Rough figures, taken from calculations and perturbed at random

crystal	system	functional	Eb (> 0 is attractive) for In_Hf[-1] + Cuᵢ[+3] → (In_Hf-Cuᵢ)[+2] [eV]
m-hafnium oxide	indium-copper pair (In_Hf–Cuᵢ)	approximate HSE	0.89